Machine-learning estimates, not calculations

{"formula": "Ti₃Se₄(10-10) [P6₃/m] covered by Ru(0001) [P6₃/mmc]", "xc": "ML-r2SCAN+rVV10", "ideal work of separation [J m⁻²]": 2.26}
{"formula": "Li₃Sb(100) [Fm-3m] covered by Rh(111) [Fm-3m]", "xc": "ML-r2SCAN+rVV10", "remark": "this method failed a lab check: work of separation", "ideal work of separation [J m⁻²]": 2.32}
{"formula": "ScNbO₄(010) [P2/c] covered by TiGa₃(101) [I4/mmm]", "xc": "ML-r2SCAN+rVV10", "remark": "this method failed a lab check: work of separation", "ideal work of separation [J m⁻²]": 1.03}
{"formula": "WN(0001) [P-6m2] covered by YPt₃(110) [Pm-3m]", "xc": "ML-r2SCAN+rVV10", "ideal work of separation [J m⁻²]": 5.29}
{"formula": "Ru₇B₃(11-20) [P6₃mc] covered by Pd₂B(010) [Pnnm]", "xc": "ML-r2SCAN+rVV10", "ideal work of separation [J m⁻²]": 3.88}
{"formula": "SiO₂(001) [P4₁2₁2] covered by CuBS₂(101) [I-42d]", "xc": "ML-r2SCAN+rVV10", "ideal work of separation [J m⁻²]": 1.49}
{"formula": "RuB₂(001) [Pmmn] covered by Rh(110) [Fm-3m]", "xc": "ML-r2SCAN+rVV10", "ideal work of separation [J m⁻²]": 4.74}
{"formula": "Li₂O(111) [Fm-3m] covered by Ba₃V₂O₈(01-15) [R-3m]", "xc": "ML-r2SCAN+rVV10", "ideal work of separation [J m⁻²]": 0.58}
{"formula": "I4/mmm In(110) on P63/mmc Mg(10-11)", "xc": "ML-r2SCAN+rVV10", "ideal work of separation [J m⁻²]": 1.27}
{"formula": "I4/mcm CuAl2(101) on R-3m KLaO2(10-14)", "xc": "ML-r2SCAN+rVV10", "remark": "this method failed a lab check: work of separation", "ideal work of separation [J m⁻²]": 0.94}
{"formula": "YTaO₄(11-1) [P2/c] covered by ZnWO₄(111) [P2/c]", "xc": "ML-r2SCAN+rVV10", "ideal work of separation [J m⁻²]": 1.23}
{"formula": "Ge(100) [Fd-3m] covered by Sr₃P₄(110) [Fdd2]", "xc": "ML-r2SCAN+rVV10", "ideal work of separation [J m⁻²]": 1.26}